## P6/mmm AlB2(10-12) on Pnnm RuAs2(010)
ML-r2SCAN+rVV10 with HSE06 band edges results
remark: this method failed a lab check
n-type SBH: 0.0 eV

## antimony phosphate in C2221
ML-DFT-r2SCAN results
electron effective mass m*: 1.2 m_0

## Zr3PtC in Pnma, migration of the carbon vacancy, path: the easiest
ML-r2SCAN on a learned potential's paths results
migration energy ΔEm: 3.2 eV

## non-crystalline Ge36Si8Sb8Te7Se41 (at.%)
ML-r2SCAN+D3 results
remark: a learned potential made the glass
ΔE_form: -0.1 eV per atom

## non-crystalline ZrO2–La2O3–BaO–Lu2O3 (50.6 mol% ZrO2, 18.4 mol% La2O3, 22.8 mol% BaO, 8.2 mol% Lu2O3)
ML-r2SCAN+rVV10 results
remark: a learned potential made the glass
Young's modulus: 86 GPa

## orthorhombic MoO3(100)/trigonal Ho2O2Se(01-11) heterojunction
ML-r2SCAN+rVV10 with HSE06 band edges results
remark: 4f levels left out
VBO (MoO3 relative to Ho2O2Se): -2.8 eV

## ZrSSe homobilayer
ML-r2SCAN+rVV10 results
remark: this method failed a lab check
work of adhesion: 0.28 J m⁻²

## Al2Cd3Hg3As3Br3Cl4 in P-1
ML-r2SCAN+rVV10 results
bulk modulus: 22 GPa

## Zn4Y2As3Cl5 in Amm2
ML-r2SCAN+rVV10 results
estimated E_gap: 1.2 eV

## Ge–Si0.96875Ge0.03125 heterointerface, (001) orientation, at the in-plane lattice constant of GaAs
ML-HSE06 with spin–orbit coupling results
remark: this method failed a lab check
VBO (Ge relative to Si0.96875Ge0.03125): 0.6 eV

## In0.375Al0.1875Ga0.4375As/In0.5Ga0.5As0.75Sb0.25 on GaSb(001)
ML-HSE06 with spin–orbit coupling results
remark: this method failed a lab check
VBO (In0.375Al0.1875Ga0.4375As relative to In0.5Ga0.5As0.75Sb0.25): -0.2 eV

## AlThSbO6 in P312
ML-DFT-r2SCAN results
average LTC at room temperature excluding isotope scattering, from r2SCAN Boltzmann transport calculations: 10 W/mK